Surrogate-model predictions

Within ML-predicted r²SCAN+rVV10, tetragonal MnO2 (100) grown on cubic Ge (111) is found to have an ideal work of separation of 1.62 J m-2.
orthorhombic ZrSi2 (001) grown on cubic PrPt2 (110) was studied in ML-predicted r²SCAN+rVV10, where its ideal work of separation equals 3.34 J m-2.
Within ML-predicted r²SCAN+rVV10, rhombohedral Sb (0001) grown on cubic SrTiO3 (110) (remark: this method failed a lab check: work of separation) is found to have an ideal work of separation of 0.39 J m-2.
cubic Fe4N (110) grown on cubic LiZn (110) was studied in ML-predicted r²SCAN+rVV10, where its ideal work of separation equals 2.34 J m-2.